Estimates from a network trained on simulations for known or invented materials (not calculations):

Calculations on SrLiB12C12 (R-3m) with ML-r²SCAN yield a bulk elastic modulus of 159 GPa.
With ML-r2SCAN+rVV10, we obtain for glassy Ta2O5–SiO2–P2O5 (41.5 mol% Ta2O5, 46.2 mol% SiO2, 12.3 mol% P2O5) (remark: a learned potential made the glass) a Young's modulus (Y) of 74 GPa.